Estimates, from a fitted model

Columns: ML-estimated band gap [eV]; ML-estimated highest phonon frequency [cm⁻¹]
NaLaSe0.03S2.97: 2.54 400
SrPtGe2O7: 2.70 830
Li<sub>2</sub>ZrZnO<sub>4</sub>: 4.84 680
SrHg2Cl2O2 (P21/c): 2.89 550
Ca2SrTeO6: 4.12 730
Pb3In4SbNCl12: 3.01 520
Ca<sub>2</sub>(SeTe<sub>4</sub>)(TeH)<sub>2</sub>: 1.06 980
Cs<sub>2</sub>Sr<sub>2</sub>S<sub>3</sub>O<sub>12</sub>: 7.24 1200
BaMnMo2S9 (P21): 1.57 510
Cs2MgSn3Bi6Se17: 0.82 240
Cu<sub>0.6517</sub>Ag<sub>0.0133</sub>Ga<sub>0.635</sub>Ge<sub>0.36</sub>S<sub>2</sub>: 2.33 410
InAs<sub>0.9</sub>Pt<sub>0.1</sub>: 0.63 220
CuInBr<sub>4</sub>: 2.83 230
Se<sub>6</sub>Hg<sub>11</sub>Cl<sub>8</sub>: 2.61 280
NaGdSe2: 3.02 190
RbCr(CP)<sub>4</sub>: 2.01 1600
ReC<sub>2</sub>Br<sub>2</sub>O<sub>2</sub>: 2.33 1800
Rb2AgSbSe4: 1.57 240
In<sub>0.81</sub>Ga<sub>0.19</sub>P: 1.61 350
Rb<sub>2</sub>TeF<sub>6</sub>: 5.00 540
H<sub>6</sub>Ni<sub>2</sub>Se<sub>5</sub>Si<sub>3</sub>: 2.29 2000
CsTl6CI12: 2.12 340
Cd<sub>0.02</sub>B<sub>0.98</sub>Te<sub>0.02</sub>As<sub>0.98</sub>: 1.83 720
K0.5Rb0.5CaSb: 1.48 210
MgZn<sub>0.62</sub>Cd<sub>0.38</sub>Ag<sub>2</sub>S<sub>4</sub>: 2.38 390
GaFeTeO<sub>6</sub>: 2.60 770
Pb0.93Cd0.07O (Fm-3m): 2.34 460
Na<sub>0.5</sub>Si<sub>0.02</sub>Ge<sub>0.98</sub>Pb<sub>1.75</sub>S<sub>4</sub>: 2.07 450
Sr<sub>3</sub>MoS<sub>5</sub>F<sub>2</sub>: 2.01 580
Er(CrS2)3: 0.83 390
Sr<sub>2.4</sub>Ca<sub>0.6</sub>Sb<sub>2</sub>O<sub>7</sub>: 3.45 740
Al<sub>0.9</sub>Ga<sub>0.1</sub>As<sub>0.6</sub>Sb<sub>0.4</sub>: 1.62 380